Rough figures, taken from calculations and perturbed at random

zinc(II) selenide in F-43m, phosphorus interstitial migration, zinc-blende, q = +1 by approximate HSE -> migration barrier for 3D diffusion 0.68 eV
silicon carbide in F-43m, ruthenium interstitial migration, 3C, q = +2 by approximate r²SCAN -> migration barrier for 3D diffusion 3.44 eV